# Output of a DFT surrogate for possibly hypothetical materials

With ML-r2SCAN, we obtain for KRhCu5AlAs2 [R3m] a predicted band gap of 0.00 eV.
Calculations on Cr2Ga5Fe3Co10C5 [P-3m1] with ML-r2SCAN yield a predicted band gap of 0.00 eV.
Calculations on Ni1 P2 S6 Sn1 [P-3m1] with ML-r2SCAN+rVV10 yield a predicted band gap of 0.75 eV.
With ML-r2SCAN, we obtain for Ga4 V5 [Pmmm] a predicted band gap of 0.00 eV.
With ML-r2SCAN, we obtain for Ag3 Ga2 Pt4 Y6 Zn3 [P4/mmm] a predicted band gap of 0.00 eV.
Calculations on Ba4 C1 Ru1 [C2/c] with ML-r2SCAN yield a predicted band gap of 0.00 eV.
Calculations on ordered Rb$_{0.6}$Li$_{0.4}$I [Imm2] with ML-r2SCAN+rVV10 yield a predicted band gap of 4.26 eV.
With ML-r2SCAN, we obtain for B3 La5 [Amm2] a predicted band gap of 0.00 eV.